Compound; Symmetry; Case; Method; Ionisation energy [eV]
Ga3IrO6; P21/m; (011) surface, from the bulk band edges; ML-r²SCAN; 6.2
orthorhombic FrNbO7Se2; Cmcm; (021) facet, from the bulk band edges; ML-r2SCAN+rVV10; 6.5
tetragonal MoAg2S4; I-42m; (112) facet, from the bulk band edges; ML-HSE; 6.2
triclinic Sn3Zn3P4; P1; (1-10) facet, from the bulk band edges; ML-r²SCAN; 4.6
triclinic CdBeP4Se; P1; (-121) facet, from the bulk band edges; ML-r²SCAN; 5.6
Fr2NaTlCl6; Fm-3m; (110) surface, from the bulk band edges; ML-HSE; 8.2
orthorhombic ClOF3; P212121; (010) facet, from the bulk band edges; ML-HSE; 10.0
triclinic Cr2MnLi3O6; P-1; (01-2) facet, from the bulk band edges; ML-r²SCAN; 4.3